Surrogate-model predictions for known or invented materials (not calculations)

Q: What does ML-r2SCAN, quasi-harmonic to first order give for orthorhombic C22H38O6 [Pmmm]?
A: The mean linear thermal expansion coefficient at 300 K from r2SCAN is 25.2 ppm/K.

Task: estimate the ML-r2SCAN, quasi-harmonic to first order result for rhombohedral B1 Be1 Ga1 O4 [R-3].
Answer: mean linear thermal expansion coefficient at 300 K from r2SCAN 2.5 ppm/K

Q: What does ML-r2SCAN, quasi-harmonic to first order give for rhombohedral N2 Nb1 Sc1 [R3m]?
A: The mean linear thermal expansion coefficient at 300 K from r2SCAN is 5.5 ppm/K.

Q: What does ML-r2SCAN+rVV10 give for cubic Ga4 Sb1 Se3 [P-43m]?
A: The average linear thermal expansion coefficient at 300 K is 10.2 ppm/K.

Task: estimate the ML-r2SCAN, quasi-harmonic to first order result for B7Mg2 [Cmcm].
Answer: mean linear thermal expansion coefficient at 300 K from r2SCAN 6.1 ppm/K

Task: estimate the ML-r²SCAN result for tetragonal Co1 Fe2 Mn4 Ru1 [I-4m2].
Answer: average linear thermal expansion coefficient at 300 K 11.6 ppm/K

Task: estimate the ML-r2SCAN, quasi-harmonic to first order result for PrBO3 [Pnma].
Answer: mean linear thermal expansion coefficient at 300 K from r2SCAN 11.4 ppm/K

Task: estimate the ML-r2SCAN+rVV10 result for cubic Be1 Cd3 Te4 [P-43m].
Answer: average linear thermal expansion coefficient at 300 K 6.6 ppm/K

Q: What does ML-r²SCAN give for orthorhombic Ba1 Si1 [Cmcm]?
A: The average linear thermal expansion coefficient at 300 K is 14.6 ppm/K.

Q: What does ML-r2SCAN, quasi-harmonic to first order give for tetragonal B1 Pt2 [I4/mcm]?
A: The mean linear thermal expansion coefficient at 300 K from r2SCAN is 9.3 ppm/K.

Task: estimate the ML-r2SCAN+rVV10, quasi-harmonic to first order result for tetragonal Ca1 Cs4 Mg1 Sb4 Sr1 Yb1 [P-4m2].
Answer: mean linear thermal expansion coefficient at 300 K from r2SCAN 19.8 ppm/K

Task: estimate the ML-r2SCAN, quasi-harmonic to first order result for monoclinic Ag3 Co1 Ni1 Y12 Zn9 [Pm].
Answer: mean linear thermal expansion coefficient at 300 K from r2SCAN 13.3 ppm/K